Machine-learning estimates (not first-principles results)

[ML-r²SCAN+rVV10] monoclinic K2CaPuSe4 in P2/m, no. 10: m_dh* = 1.76 m_e
[ML-r²SCAN+rVV10] monoclinic LiCSO3F3 in P21/c, no. 14: m_dh* = 15.9 m_e